Within ML-r2SCAN+rVV10, Ba9As4S15 (R3m) is found to have an estimated dE_g/d ln V of 0.72 eV.
Within ML-r2SCAN, triclinic AgSrF<sub>6</sub> (P-1) is found to have an estimated dE_g/d ln V of 0.52 eV.
Within ML-r2SCAN+U, NiCr3(OH)6Cl2 (R-3m) is found to have an estimated dE_g/d ln V of 0.79 eV.
Within ML-r2SCAN, trigonal TaWCsO<sub>6</sub> (P-31c) is found to have an estimated dE_g/d ln V of -0.91 eV.
BaCa3IrO6 (C2) was studied in ML-r2SCAN, where its estimated dE_g/d ln V equals 0.96 eV.
Within ML-r2SCAN+U, monoclinic Hf<sub>2</sub>MoBa<sub>3</sub>O<sub>9</sub> (C2/m) is found to have an estimated dE_g/d ln V of 1.57 eV.
Within ML-r2SCAN, Ba2Si4O9F2 (C2/m) is found to have an estimated dE_g/d ln V of -3.54 eV.
Within ML-r2SCAN+U, monoclinic Mo<sub>2</sub>ScNaO<sub>8</sub> (P2/c) is found to have an estimated dE_g/d ln V of -0.35 eV.
Within ML-r2SCAN, monoclinic CrRbTlO<sub>3</sub> (P2<sub>1</sub>/c) is found to have an estimated dE_g/d ln V of -0.09 eV.
Within ML-r2SCAN, triclinic SrZrP<sub>2</sub>O<sub>8</sub> (P1) is found to have an estimated dE_g/d ln V of -2.02 eV.
Within ML-r2SCAN, monoclinic NaCuO<sub>3</sub>S (P2<sub>1</sub>/m) is found to have an estimated dE_g/d ln V of 0.50 eV.
monoclinic RuO<sub>7</sub>N<sub>2</sub> (C2/m) was studied in ML-r2SCAN, where its estimated dE_g/d ln V equals 0.03 eV.
Within ML-r2SCAN, orthorhombic FeTeO<sub>3</sub> (Pnma) is found to have an estimated dE_g/d ln V of 1.51 eV.
Within ML-r2SCAN+U+rVV10, monoclinic Cu<sub>3</sub>V<sub>2</sub>As<sub>3</sub>O<sub>17</sub> (C2) is found to have an estimated dE_g/d ln V of 0.02 eV.
monoclinic Nd<sub>2</sub>MgTiO<sub>6</sub> (neodymium magnesium titanate) (P2<sub>1</sub>/c) was studied in ML-r2SCAN+rVV10 (remark: 4f levels left out), where its estimated dE_g/d ln V equals -1.31 eV.
tetragonal GaFeCu<sub>2</sub>S<sub>4</sub> (I-42m) was studied in ML-r2SCAN, where its estimated dE_g/d ln V equals 0.55 eV.
Within ML-r2SCAN, tetragonal Li<sub>3</sub>Sb<sub>2</sub>AsN<sub>6</sub> (I4<sub>1</sub>/amd) is found to have an estimated dE_g/d ln V of -4.74 eV.
Within ML-r2SCAN+U, monoclinic MnLuF<sub>7</sub> (P2<sub>1</sub>/m) is found to have an estimated dE_g/d ln V of -1.70 eV.
Within ML-r2SCAN, MgTiNi2Sb2 (#9) is found to have an estimated dE_g/d ln V of -0.14 eV.
Within ML-r2SCAN, orthorhombic BiCaO<sub>2</sub>Cl (Cmcm) is found to have an estimated dE_g/d ln V of 0.12 eV.
Within ML-r2SCAN+U, tetragonal PbTiO<sub>4</sub> (I4<sub>1</sub>md) is found to have an estimated dE_g/d ln V of -5.04 eV.
rhombohedral PaTlF<sub>6</sub> (R-3m) was studied in ML-r2SCAN, where its estimated dE_g/d ln V equals 4.60 eV.
trigonal KNiAu<sub>3</sub>C<sub>6</sub>N<sub>6</sub> (P312) was studied in ML-r2SCAN, where its estimated dE_g/d ln V equals 6.38 eV.
orthorhombic Al<sub>4</sub>SrTe<sub>7</sub> (Pmn2<sub>1</sub>) was studied in ML-r2SCAN, where its estimated dE_g/d ln V equals 2.83 eV.
ZnNi2O4 (I41/a) was studied in ML-r2SCAN+U, where its estimated dE_g/d ln V equals -0.35 eV.
monoclinic C<sub>10</sub>H<sub>10</sub>N<sub>2</sub>S<sub>6</sub>Zn (C2/c) was studied in ML-r2SCAN+rVV10, where its estimated dE_g/d ln V equals 0.70 eV.
Within ML-r2SCAN, cubic SnTiRu<sub>2</sub> (Fm-3m) is found to have an estimated dE_g/d ln V of -0.34 eV.
Within ML-r2SCAN+rVV10, rhombohedral Ce<sub>7</sub>Te<sub>2</sub>Br<sub>8</sub>Cl<sub>21</sub> (R3) is found to have an estimated dE_g/d ln V of 0.36 eV.
Zn3CoGa8O16 (P-4m2) was studied in ML-r2SCAN+U, where its estimated dE_g/d ln V equals -5.51 eV.
orthorhombic BiAgOSe (Pca2<sub>1</sub>) was studied in ML-r2SCAN, where its estimated dE_g/d ln V equals -1.70 eV.
cubic SeAl<sub>2</sub>O<sub>4</sub> (Fd-3m) was studied in ML-r2SCAN+U, where its estimated dE_g/d ln V equals -2.08 eV.